ML-r²SCAN with HSE06 band edges gives Au on O's site in BaSn2O3 [C2/c] (in the growth that favours it most) (remark: further charges may be stable) an energy of formation for net charge +1 with the electron chemical potential at the VBM of 1.6 eV.
ML-r2SCAN meta-GGA predicts that Ag2AlCr2O6 [I4/mmm] has a 66 component of the elastic stiffness tensor in Voigt notation of 89 GPa.
ML-r²SCAN+rVV10 predicts that orthorhombic antiperovskite Ba3GeO(010) with a tetragonal tin(100) overlayer has a minimum distance across the interface d_min of 2.2 Å.
ML-r²SCAN+U shifted to the HSE06 gap predicts that NaCoF3 [R-3c] has a refractive index in the long-wavelength limit of 1.47.
ML-r2SCAN meta-GGA predicts that Gd3AlO6 [Cmc21] has a bulk modulus under hydrostatic loading of 143 GPa.
ML-r2SCAN meta-GGA predicts that Pd6Pt5Sn [Cmmm] has a vF,rms of 3.2 ×10⁵ m/s.
ML-r2SCAN meta-GGA predicts that Ca2LuNbO6 [Cmce] has an energy separation between the two highest valence bands of 0.03 eV.
ML-r2SCAN meta-GGA gives fcc plutonium(II) hydride an absorptive part of the interband relative permittivity at 0.75 eV of 17.
ML-r2SCAN meta-GGA gives GdGe15Te8Se8 [P1] a FM stabilisation energy against the most favourable competing order of 0 meV per magnetic atom.
ML-r2SCAN meta-GGA gives a neutral Cs monovacancy (VCs) in CsAg4Te3 [P4/mmm] (Cs-rich) a formation energy before relaxation of 2.9 eV.
ML-r²SCAN+SOC predicts that Ac2PH2I [P-3m1] has an α (VB spin splitting) of 0.000 eV Å.
ML-r2SCAN meta-GGA gives TiCoRuZn [F-43m] a shear wave velocity of 3.0 km/s.